- non-crystalline Se$_{74}$Te$_{17}$K$_9$: ML-r²SCAN+rVV10 (remark: a learned potential made the glass) mass density 4.58 g/cm³
- titanium disilicide (001) [Fddd]/thorium monophosphide (100) [Fm$\bar{3}$m] stack: ML-r²SCAN+rVV10 (remark: this method failed a lab check) work of separation 2.02 J/m2
- Pd$_{10}$AuAs$_4$ [I4/m, no. 87]: ML-r²SCAN+rVV10 Drude plasma frequency 3.84 eV
- Cu$_2$ZrF$_8$ [I222, no. 23]: ML-r2SCAN B$_0$ 55 GPa
- lithium (100) [Im$\bar{3}$m]/antimony trisulfide (100) [Pnma] stack: ML-r²SCAN+rVV10 with HSE06 band edges (remark: this method failed a lab check) E$_c$ − E$_F$ at the interface 0.38 eV
- Cr9Ni7O33 [Cc], neutral O vacancy, O-rich: ML-r²SCAN+rVV10 defect formation energy 1.15 eV
- amorphous Si61P39 oxynitride with 40% N: ML-r²SCAN+rVV10 (remark: a learned potential made the glass) Young's modulus 120 GPa
- Pd$_2$Co$_5$B$_2$ [R$\bar{3}$m, no. 166]: ML-r2SCAN B$_0$ 203 GPa
- SrTaCu$_2$SeF$_9$ [Cm, no. 8], Se$_{\mathrm{F}}$ defect: ML-r²SCAN with HSE06 band edges (remark: further charges may be stable) E(0/−) - E$_{VBM}$ 1.77 eV
- a-SiO$_2$/a-HfO$_2$ heterostructure with a ternary oxide interlayer of 50 cation% Hg and 50 cation% Pa: ML-r2SCAN (remark: a learned potential made the glass; this method failed a lab check; the HfO2 is largely crystalline) Vth change -0.560 V
- F-43m GaN(100) on R-3 SbI3(10-11): ML-r²SCAN+rVV10 with HSE06 band edges valence band offset (GaN relative to SbI$_3$) -1.04 eV
- FeCo in contact with silica: ML-r2SCAN (remark: a learned potential made the glass; this method failed a lab check) gate electrode EWF 4.19 eV
- Pd$_2$Hg (10$\bar{1}$1) [P$\bar{3}$m1, no. 164]: ML-r²SCAN+rVV10 work function 4.76 eV
- BaZn$_2$(AsO$_4$)$_2$ [P2$_1$/c, no. 14]: ML-r2SCAN directionally averaged lattice thermal conductivity κ$_l$ at 300 K for a monoisotopic composition (Peierls–Boltzmann equation, r2SCAN) 1.11 W/m-K
- FeAl$_6$ (100) [Cmcm]/indium phosphide (110) [F$\bar{4}$3m] stack: ML-r²SCAN+rVV10 with HSE06 band edges (remark: this method failed a lab check) E$_c$ − E$_F$ at the interface 0.37 eV
- Ba7BiSn4Ir4O24 [P1]: ML-r²SCAN+U G 69 GPa
- pentatitanium trisilicide contact on zinc oxide (0001): ML-r2SCAN interfacial energy σ -2.02 J/m2
- non-crystalline TiO$_2$-Al$_2$O$_3$-La$_2$O$_3$ (20.5 mol% Al$_2$O$_3$ and 11.9 mol% La$_2$O$_3$, balance TiO$_2$): ML-r²SCAN+rVV10 (remark: a learned potential made the glass) per-atom formation energy -3.41 eV atom⁻¹
- Na$_3$La$_8$AgSb$_4$O$_{24}$ [P$\bar{1}$, no. 2]: ML-HSE06 static ε$_r$ 20.1
- Ba2Pd4BeSn3 [P-4m2]: ML-r2SCAN predicted E$_{gap}$ 0.00 eV
- YU$_2$Ni$_9$ [R$\bar{3}$m, no. 166]: ML-r2SCAN average linear thermal expansion coefficient at 300 K 11.1 ppm/K
- non-crystalline Ta$_2$O$_5$-Bi$_2$O$_3$-TiO$_2$ (20.4 mol% Bi$_2$O$_3$ and 14.8 mol% TiO$_2$, balance Ta$_2$O$_5$): ML-r2SCAN (remark: a learned potential made the glass) dielectric constant κ (static) 22.3
- Ti3Cu4 on AlGaN2(000-1): ML-r2SCAN interfacial energy σ -0.40 J/m2
- Sc$_3$O$_2$F$_5$ (121) [Pnma, no. 62], from the bulk band edges: ML-r2SCAN VBM depth below vacuum 8.09 eV